Surrogate-model predictions

{"formula": "Fm-3m InTe(100) on Fm-3m YH2(110)", "xc": "estimated r2SCAN+rVV10", "interfacial work of separation [J/m^2]": 1.46}
{"formula": "Zr2Ni(110) on a ZrB2(10-11) substrate", "xc": "estimated r2SCAN+rVV10", "interfacial work of separation [J/m^2]": 4.02}
{"formula": "NiTe2(0001) on a BP(100) substrate", "xc": "estimated r2SCAN+rVV10", "remark": "this method failed a lab check: work of separation", "interfacial work of separation [J/m^2]": 1.19}
{"formula": "Ccce AuSn4(010) on P4/nmm ZrSiS(001)", "xc": "estimated r2SCAN+rVV10", "interfacial work of separation [J/m^2]": 0.46}
{"formula": "Ti5Si3(10-10) on an InTe(110) substrate", "xc": "estimated r2SCAN+rVV10", "interfacial work of separation [J/m^2]": 2.2}
{"formula": "InP(100) on an Ag3PO4(100) substrate", "xc": "estimated r2SCAN+rVV10", "interfacial work of separation [J/m^2]": 1.48}
{"formula": "PrHg(110) on a Nb5B6(010) substrate", "xc": "estimated r2SCAN+rVV10", "interfacial work of separation [J/m^2]": 2.9}
{"formula": "P63/mmc Ta2GaC(0001) on Fm-3m CeO2(110)", "xc": "estimated r2SCAN+rVV10", "remark": "this method failed a lab check: work of separation", "interfacial work of separation [J/m^2]": 2.97}
{"formula": "Cr5B3(001) on a TmOI(001) substrate", "xc": "estimated r2SCAN+rVV10", "remark": "this method failed a lab check: work of separation", "interfacial work of separation [J/m^2]": 1.23}
{"formula": "LaH2(110) on a LaGaO3(001) substrate", "xc": "estimated r2SCAN+rVV10", "remark": "this method failed a lab check: work of separation", "interfacial work of separation [J/m^2]": 1.4}
{"formula": "Pm-3m CsPbBr3(100) on P42/ncm AuBr(001)", "xc": "estimated r2SCAN+rVV10", "interfacial work of separation [J/m^2]": 0.27}
{"formula": "SrRuO3(010) on a Ba3SnO(110) substrate", "xc": "estimated r2SCAN+rVV10", "interfacial work of separation [J/m^2]": 1.92}
{"formula": "Mg2PN3(100) on a BaNiO3(10-10) substrate", "xc": "estimated r2SCAN+rVV10", "interfacial work of separation [J/m^2]": 1.17}
{"formula": "YPtSb(110) on a K2SiF6(110) substrate", "xc": "estimated r2SCAN+rVV10", "interfacial work of separation [J/m^2]": 0.42}
{"formula": "Fm-3m Co(111) on Pm-3m BaMoO3(111)", "xc": "estimated r2SCAN+rVV10", "interfacial work of separation [J/m^2]": 3.14}
{"formula": "TbHg(110) on a LaNi2(111) substrate", "xc": "estimated r2SCAN+rVV10", "interfacial work of separation [J/m^2]": 2.31}
{"formula": "NbGa3(001) on a Ge2Sb2Te5(0001) substrate", "xc": "estimated r2SCAN+rVV10", "remark": "this method failed a lab check: work of separation", "interfacial work of separation [J/m^2]": 1.02}
{"formula": "Pmn21 Ag3PS4(010) on P-3m1 ZrS2(0001)", "xc": "estimated r2SCAN+rVV10", "interfacial work of separation [J/m^2]": 0.31}
{"formula": "SnO2(100) on a CaO(100) substrate", "xc": "estimated r2SCAN+rVV10", "interfacial work of separation [J/m^2]": 0.63}
{"formula": "Ir2P(100) on a KDyS2(10-11) substrate", "xc": "estimated r2SCAN+rVV10", "remark": "this method failed a lab check: work of separation", "interfacial work of separation [J/m^2]": 1.4}
{"formula": "Ni3Ge(111) on an Ag(111) substrate", "xc": "estimated r2SCAN+rVV10", "interfacial work of separation [J/m^2]": 2.61}
{"formula": "TiC(100) on a FeNi3(111) substrate", "xc": "estimated r2SCAN+rVV10", "interfacial work of separation [J/m^2]": 3.38}
{"formula": "NbP(101) on a NaI(100) substrate", "xc": "estimated r2SCAN+rVV10", "remark": "this method failed a lab check: work of separation", "interfacial work of separation [J/m^2]": 0.48}
{"formula": "NiS(10-11) on a Ba4Ta2O9(10-12) substrate", "xc": "estimated r2SCAN+rVV10", "remark": "this method failed a lab check: work of separation", "interfacial work of separation [J/m^2]": 0.76}